Summary
Zr0.95Ta1.05N3.03O0.12
ML-estimated band gap: 1.7 electron volts
Summary
NaSe0.25S0.75
ML-estimated band gap: 2.8 electron volts
Summary
Sr3Y2P4O16
ML-estimated band gap: 7.4 electron volts
Summary
Si0.13Ge0.87
ML-estimated band gap: 0.79 electron volts
Summary
In1.9Er0.1O3
ML-estimated band gap: 2.6 electron volts
Summary
CuSi0.9Ge0.1H2O4
ML-estimated band gap: 4.0 electron volts
Summary
Na2IrI6O18
ML-estimated band gap: 1.8 electron volts
Summary
Ba0.06Sr1.94CaAsP
ML-estimated band gap: 2.9 electron volts
Summary
Cu0.99La0.01O
ML-estimated band gap: 1.3 electron volts
Summary
C2/c Sr3Al2P4
ML-estimated band gap: 2.0 electron volts
Summary
GdCsSiO4
ML-estimated band gap: 6.6 electron volts
Summary
PrNaSiSe4
ML-estimated band gap: 2.3 electron volts